Properties predicted by machine learning for real and hypothetical materials.

## SbAs3Te6 in Cm, (40-1) surface
ML-r2SCAN+D4 results
surface energy σ: 0.23 J/m^2